ML-r²SCAN+rVV10 gives Br2Sr (P63mc) (remark: without LO-TO splitting) an ω_max(Γ) of 164 1/cm.
ML-DFT (r2SCAN) predicts that CsKAgNbS4 (C2/c) (remark: without LO-TO splitting) has an ω_max(Γ) of 441 1/cm.